This document contains no calculations or measurements, only machine-learned estimates of what each named method would give. Some random noise has been added.

Turning to the complex formed by a La-on-Si substitution and a Sb-on-Ge substitution in zinc-blende SiGe (F-43m, No. 216, ordered alloy phase), the ML-hybrid DFT (HSE06) binding energy Eb for neutral defects (positive if bound) amounts to 2.1 eV.
ML-hybrid DFT (HSE06) predicts the trap binding energy (last interstitial only, all species neutral, positive if trapped) for the Nb interstitial added to a monovacancy with two Bi substituted in its first shell in α-Ge to be about 2.2 eV.
For a system consisting of an iron–scandium defect pair (Fe_i–Sc_Si) in silicon-I, the ML-hybrid DFT (HSE06) pairing energy for neutral defects (> 0 is attractive) is about 2.2 eV.
Our ML-hybrid DFT (HSE06) estimate of the complex binding energy (neutral pair from neutral constituents, positive means attraction) for a S-on-Ge substitution paired with a Ni-on-Si substitution in zinc-blende SiGe (F-43m, atomically ordered alloy) is 2.39 eV.
In the ML-hybrid DFT (HSE06) description of Br on Si's site next to Mg on Si's site in zinc-blende SiGe (F-43m, an ordered alloy), the binding energy (> 0 is attractive) for neutral pair from neutral constituents is 1.83 eV.
Turning to the vacancy-centred Te3InV cluster in Si (elemental silicon), the ML-hybrid DFT (HSE06) total binding energy (fully separated minus clustered, neutral charge states throughout) amounts to about 9.6 eV.
With exchange and correlation described by ML-hybrid DFT (HSE06), the binding energy (positive if they attract) (between neutral defects) for fluorine in an interstitial position neighboring substitutional cadmium (F_i–Cd_Si) in diamond cubic silicon (Fd-3m, #227) is 1.41 eV.
If ML-hybrid DFT (HSE06) is used for a vacancy with one S and three N on neighbouring lattice sites in silicon (remark: all defects neutral), the resulting total binding energy is 10.56 eV.
